Calculated results with some random noise added

compound  case  theory  remark  result
polar orthorhombic HfO2  hafnium vacancy beside fluorine on the oxygen site  approximate HSE06  F_O–v_Hf(+1) can rearrange into a lower defect; the host may rearrange around F_O–v_Hf(+1); the host may rearrange around F_O–v_Hf(0); F_O–v_Hf can rearrange into a lower defect  location of ε(+1/0) above the valence band edge 0.95 eV
wurtzite GaN  carbon replacing a nitrogen atom paired with zinc substituting for gallium  approximate HSE06  -  transition level for +4/-1 relative to the VBM 0.96 eV